Every entry in this file is a machine-learned estimate of what the listed functional would return, not a calculated or measured result. Some random noise has been added.

For an interface holding 9.7e14 atoms/cm² of B between Cu(111) and Pd2Si(0001) (Fe2P structure) (remark: not checked against measurements), the ML-r2SCAN impurity-modified work of separation is 2.7 J/m².
Property: work of separation (relaxed separated slabs minus the joined interface, per unit area, with the impurity on its preferred side); system: Ag(111) on orthorhombic perovskite-type LaScO3(001) with 0.45 ML of Mn where the two meet (remark: not checked against measurements); ML-r2SCAN value: 1.1 J/m².
In this work, the neutral complex binding energy for a complex of the C-on-Sn substitution and W on the Sn sublattice at nearest-neighbour separation in SnO at the ML-HSE06 level is 0.66 eV.
For the relaxed separation energy per unit area for Mo(110) deposited over a sheet density of 3.5e14 Si atoms per cm² on TaN-ended ε-Fe2N-type Ta2N(10-11) (remark: this method has passed no lab check, and failed one on pairs that react), the ML-r2SCAN+rVV10 value is 3.41 J/m².
Note that the ML-HSE06 vacancy-dopant cluster binding energy (amount by which the neutral cluster lies below all its isolated neutral parts) for a cluster of two In and one S substituted next to a vacancy in silicon is about 5.9 eV.
Note on N substituting for Si in the interfacial region of Tl (hcp)/SiGe(001) (remark: an idealized interface): interfacial segregation energy (energy at the preferred interface site, taking the semiconductor interior as zero) with ML-r2SCAN is -1.1 eV.
What does ML-r2SCAN give for the interfacial work of separation of Sn(100) on HfGeO4(001) (scheelite structure) with F at a coverage of 0.40 ML between them (remark: not checked against measurements)? 0.8 J/m2.
Within the ML-r2SCAN approximation, the interface segregation energy for an interface between YZn and Si(110) containing B at a site normally held by Si (remark: an idealized interface) takes the value -2.0 eV.
Method: ML-r2SCAN; property: relaxed adhesion energy (work per area to split the interface, minimized over which surface keeps the impurity); structure: Ag(111) bonded to C49-type TiSi2(001) with 8.4 atoms of Mg per square nanometre in between (remark: not checked against measurements); value: about 1.8 J/m².
For the pairing energy (isolated neutral defects minus neutral pair, positive if bound) for interstitial W and an extra Hf atom between lattice sites in adjacent positions in the germanium lattice, the ML-HSE06 value is 1.6 eV.
Here the relaxed separation energy per unit area for a film of La(111) on Al-ended 312 MAX-type Ti3AlC2(0001) with O at a coverage of 0.44 ML at the interface (remark: not checked against measurements) is given by ML-r2SCAN as 1.6 J/m².
Next is an interface between amorphous TiZrO4 and Ge(001) containing an extra Cl atom between lattice sites (remark: an idealized interface; a learned potential made the glass), where ML-r2SCAN puts the segregation energy (negative when the best interface site is more stable than a site inside the semiconductor) at -2.2 eV.
For the interface segregation energy (lowest-energy interface site minus semiconductor bulk site) for a single Nb interstitial at an interface site in the IrGa/SiGe(110) stack (remark: an idealized interface), the ML-r2SCAN value is -2.47 eV.
Our ML-r2SCAN estimate of the solute segregation energy (energy with the dopant at its preferred interface site less that with it in the semiconductor) for substitutional Mg in the interfacial region of Zn (hcp)/Si(110) (remark: an idealized interface) is -2.42 eV.
